Estimated by a model fitted to DFT

[ML-predicted HSE06] diamond cubic Si in Fd-3m, Se on Si's site next to interstitial Co: E_B (neutral) = 0.63 eV
[ML-predicted r2SCAN] Ga2O3 in C2/m, diffusing Nb interstitials with charge +3, β-phase: rate-limiting migration barrier = 1.22 eV
[estimated HSE06] diamond, Ga_C-H_i complex: charge-conserving binding energy for Ga_C(-1) + H_i(+1) → Ga_C–H_i(0) = 2.49 eV
[surrogate HSE06] α-Al2O3, complex of substitutional Sn on the Al sublattice and a missing Al atom (remark: shallow levels aren't counted): ε(-2/-4) − E_V = 6.94 eV
[ML-predicted HSE06] monoclinic HfO2 in P21/c, C_i-Cr_i complex (remark: shallow levels aren't counted): transition level above valence band (+7/+6) = 1.4 eV
[ML-HSE06] Si2N2O in Cmc21, vacancy of O next to interstitial Na (remark: shallow levels aren't counted): +1/0 charge-state transition energy above the VBM = 4.1 eV
[ML-predicted HSE06] wurtzite AlN, La on Al's site next to Ti on Al's site: binding energy when E_F lies at mid-gap = 0.26 eV
[ML-HSE06] HfZrO4 in Pc, complex of Ga in place of one Hf atom and Re in place of one Hf atom, an ordered alloy: binding energy for Ga_Hf(0) + Re_Hf(+3) → Ga_Hf–Re_Hf(+3) = 0.34 eV
[estimated HSE06] beta-Si3N4 in P63/m, nitrogen vacancy beside substitutional strontium on the silicon sublattice: binding energy (positive if they attract) (between neutral defects) = 5.04 eV
[ML-r2SCAN] BAs, vacancy-assisted Ge on B sites (with V_B) with charge +2, zinc-blende: diffusion barrier = 4.15 eV
[ML-HSE06] Sc2O3 in Ia-3, Br migration by the vacancy mechanism, bixbyite, on O's site, paired with a vacancy of O, charge +3: activation energy for migration = 1.98 eV
[surrogate HSE06] Y3Al5O12, interstitial Ni atoms [+3], garnet: migration energy = 1 eV
[ML-estimated HSE06] α-quartz GeO2 in P3121, nearest-neighbor pair of a K atom at an interstitial site and Sn substituting for Ge: binding energy when E_F lies at the host's own trapped hole's level = 0.05 eV
[estimated HSE06] zinc-blende SiGe in F-43m, P_Si-Sc_Si pair, an ordered alloy: binding energy at E_F = the conduction band's bottom = 0.36 eV
[estimated HSE06] sphalerite (ZnS), 1NN complex of W at a site normally held by Zn with one Mn atom in place of a host Zn atom (remark: shallow levels aren't counted): transition level above valence band (+1/0) = 2.11 eV
[ML-HSE06] zinc-blende AlAs, Cl on the As site beside Be replacing an Al atom: binding energy with the Fermi level at mid-gap = 1.19 eV
[ML-HSE06] wurtzite GaN, Ge on Ga's site next to interstitial Na (remark: shallow levels aren't counted): +2/0 thermodynamic level (from VBM) = 3.14 eV
[ML-predicted HSE06] bixbyite In2O3, nearest-neighbour pair of one Mo atom in place of a host In atom and the N_i defect: energy lowering upon pairing, Mo_In(+2) + N_i(-1) → Mo_In–N_i(+1) = 1.86 eV
[ML-predicted HSE06] zincite (ZnO), Al_Zn substitutional defect and an extra Co atom between lattice sites on neighbouring sites (remark: shallow levels aren't counted): thermodynamic +3/+2 level above the valence band = 0.74 eV
[ML-predicted HSE06] α-quartz SiO2, Te on the O sublattice with a single O vacancy as its nearest neighbour (remark: shallow levels aren't counted): E(+2/0) − E_VBM = 2.83 eV
[surrogate HSE06] 4H-SiC, substitutional N on the Si sublattice diffusing with a Si vacancy in charge state 0: migration barrier = 6.74 eV
[ML-estimated HSE06] hafnon, HfSiO4, chlorine substituting for oxygen beside boron at a silicon site (remark: shallow levels aren't counted): energy of the +3/+2 transition above the valence band top = 0.2 eV
[ML-estimated HSE06] sphalerite ZnTe, Re-on-Zn substitution in the first coordination shell of a single Hf atom replacing Zn (remark: shallow levels aren't counted): +1/0 level below the conduction band minimum = 0.65 eV
[estimated r2SCAN] ZrO2 in P42/nmc, Ag migration by the interstitial mechanism, tetragonal, charge +1: migration enthalpy = 1.63 eV